Surrogate-model predictions

{"compound": "baddeleyite-type HfO2", "system": "C on the Hf site paired with a F interstitial", "method": "ML-predicted HSE06", "fixed-charge binding energy for C_Hf(0) + F_i(0) → C_Hf–F_i(0) [eV]": 1.22}